Ru(0001)/LiYF4(112) (scheelite type) interface by ML-r2SCAN+rVV10 (remark: this method failed a lab check) -> interface separation energy 0.62 J/m2
Pt(111) on B-ended TaB2(0001) (aluminium diboride structure) by ML-r2SCAN+rVV10 (remark: this method failed a lab check) -> interface separation energy 3.76 J/m2
Ru(0001)/YAlO3(001) (orthorhombic perovskite type) interface by ML-r2SCAN+rVV10 (remark: this method failed a lab check) -> interface separation energy 1.72 J/m2
CoAl(110) on LiNbO3(11−20) (lithium niobate structure) by ML-r2SCAN+rVV10 (remark: this method failed a lab check) -> interface separation energy 1.38 J/m2
Hf(0001)/SiC(11−20) (4H structure) interface by ML-r2SCAN+rVV10 (remark: this method failed a lab check) -> interface separation energy 4.14 J/m2
Re(0001) on KCl(110) (rock salt structure) by ML-r2SCAN+rVV10 (remark: this method failed a lab check) -> interface separation energy 0.52 J/m2
AgMg(110)/Ni2Si(100) (Co2Si type) interface by ML-r2SCAN+rVV10 (remark: this method failed a lab check) -> interface separation energy 2.54 J/m2
Bi(0001) on B-ended TaB2(0001) (aluminium diboride structure) by ML-r2SCAN+rVV10 (remark: this method failed a lab check) -> interface separation energy 0.82 J/m2
Pd(001)/AlN(11−20) (wurtzite type) interface by ML-r2SCAN+rVV10 (remark: this method failed a lab check) -> interface separation energy 2.34 J/m2
Cu3Au(111)/Al-terminated Ta2AlC(0001) (211 MAX type) interface by ML-r2SCAN+rVV10 (remark: this method failed a lab check) -> interface separation energy 3.38 J/m2
CuAu(101)/HfSiO4(100) (zircon type) interface by ML-r2SCAN+rVV10 (remark: this method failed a lab check) -> interface separation energy 0.75 J/m2
Nb(110)/HfN(001) (rock salt type) interface by ML-r2SCAN+rVV10 (remark: this method failed a lab check) -> interface separation energy 3.21 J/m2